{"compound": "β-Al1.5In0.5O3/β-Al1.5Ga0.5O3 interface, strained to β-AlIn0.25Ga0.75O3 (001)", "method": "an ML model of a dielectric-dependent hybrid + SOC", "remark": "this method failed a lab check", "conduction band offset (β-Al1.5Ga0.5O3 relative to β-Al1.5In0.5O3) [eV]": 0.49}
{"compound": "β-Al0.5In0.5GaO3/β-Al0.25In0.25Ga1.5O3 interface, strained to β-In0.5Ga1.5O3 (001)", "method": "an ML model of a dielectric-dependent hybrid + SOC", "remark": "this method failed a lab check", "conduction band offset (β-Al0.25In0.25Ga1.5O3 relative to β-Al0.5In0.5GaO3) [eV]": -0.06}
{"compound": "BiLuO3/Sr0.5Pb0.5HfO3 interface, strained to PbZrO3 (001)", "method": "an ML model of a dielectric-dependent hybrid + SOC", "remark": "this method failed a lab check", "conduction band offset (Sr0.5Pb0.5HfO3 relative to BiLuO3) [eV]": 0.58}
{"compound": "β-Al0.25Ga1.75O3/β-In0.25Al1.75O3 interface, strained to β-Al0.5In0.5GaO3 (010)", "method": "an ML model of a dielectric-dependent hybrid + SOC", "remark": "this method failed a lab check", "conduction band offset (β-In0.25Al1.75O3 relative to β-Al0.25Ga1.75O3) [eV]": 0.96}